These calculated values have been blurred a little, so none is exact

Within approximate HSE06, S migration by the interstitial mechanism in Y2O3 (space group Ia-3) (bixbyite, charge -2) (remark: In r2SCAN a form with the displaced host atom further from the guest, or the host further rearranged, lies up to 1.1 eV below the lowest compact form) is found to have an E$_{mig}$ for 3D diffusion of 1.66 eV.